Estimates, from a fitted model

For each compound: ML-estimated Debye temperature θ_D [K]; ML-estimated average atomic volume [Å³]; ML-estimated Young modulus [GPa]; ML-estimated highest phonon frequency [wavenumbers]
V1.16Fe0.84 = 490 12.37 223 350
FeSrF4 = 357 14.37 68 480
CdSiAg2S4 = 230 21.9 47.8 530
LaNi2Ge0.34P1.66 = 406 15.79 176 340
CoMn2P12 = 680 14.59 259 520
Rh2AgSc = 316 15.64 167 240
Fe8Ni (space group I4/mmm) = 426 11.92 183 310
Tm5Si14Ni4 = 445 16.21 185 410
SrSi4Bi2Sb = 220 26.4 65 430
V3P2 = 544 13.09 273 480
Ga2SrGe2 = 301 22.7 86 240
V2Nb = 319 15.34 108 340
Ti0.01Nb0.99P0.95 = 561 15.82 289 400
RbP2 = 189 30.3 20.2 580
NaSe2Ta = 280 20.0 104 280
CaSb2Ge2 = 250 26.2 68 220